## Cu3 Ni1 Sr2 (space group Pmm2, No. 25)
ML-r2SCAN results
optical absorption per unit volume of a small spherical particle in water between 400 and 700 nm: 21 μm²/μm³

## Ge4 Ho3 Li4 (space group Immm, No. 71)
ML-r2SCAN results
optical absorption per unit volume of a small spherical particle in water between 400 and 700 nm: 12 μm²/μm³

## Pt5GaBi (space group P4/mmm)
ML-r2SCAN results
optical absorption per unit volume of a small spherical particle in water between 400 and 700 nm: 12 μm²/μm³

## As1 Bi1 Ca2 Sb1 (space group P21/m, No. 11)
ML-r²SCAN+rVV10 results
optical absorption per unit volume of a small spherical particle in water between 400 and 700 nm: 17 μm²/μm³

## Ni1 Rh1 Si1 (space group Pnma, No. 62)
ML-r2SCAN results
optical absorption per unit volume of a small spherical particle in water between 400 and 700 nm: 15 μm²/μm³

## Mg3Ir3C2H (space group P-62m, No. 189)
ML-r2SCAN results
optical absorption per unit volume of a small spherical particle in water between 400 and 700 nm: 15 μm²/μm³

## Cu1 Ga1 Nb1 Pt1 (space group F-43m, No. 216)
ML-r2SCAN results
optical absorption per unit volume of a small spherical particle in water between 400 and 700 nm: 11 μm²/μm³

## UMnH4 (space group P6/mmm)
ML-r2SCAN results
optical absorption per unit volume of a small spherical particle in water between 400 and 700 nm: 17 μm²/μm³

## Al1 Hf2 Te4 (space group P2/m, No. 10)
ML-r²SCAN+rVV10 results
optical absorption per unit volume of a small spherical particle in water between 400 and 700 nm: 13 μm²/μm³

## Au6 Ga1 Mg8 (space group R-3, No. 148)
ML-r2SCAN results
optical absorption per unit volume of a small spherical particle in water between 400 and 700 nm: 16 μm²/μm³

## Sr4CoFe3O12 (space group Im-3m)
ML-r²SCAN+U results
optical absorption per unit volume of a small spherical particle in water between 400 and 700 nm: 18 μm²/μm³

## Hf4 Ir1 Rh1 Ti6 (space group P4/mmm, No. 123)
ML-r2SCAN results
optical absorption per unit volume of a small spherical particle in water between 400 and 700 nm: 14 μm²/μm³

## Ag5 Bi1 Mg4 (space group P4/mmm, No. 123)
ML-r2SCAN results
optical absorption per unit volume of a small spherical particle in water between 400 and 700 nm: 12 μm²/μm³

## Ni2Te8HPt5 (space group R-3m)
ML-r2SCAN results
optical absorption per unit volume of a small spherical particle in water between 400 and 700 nm: 16 μm²/μm³

## As3 Ni4 Y2 Zn1 (space group P-4m2, No. 115)
ML-r2SCAN results
optical absorption per unit volume of a small spherical particle in water between 400 and 700 nm: 19 μm²/μm³

## Rh3 Sn1 Ta2 (space group P63/mmc, No. 194)
ML-r2SCAN results
optical absorption per unit volume of a small spherical particle in water between 400 and 700 nm: 11 μm²/μm³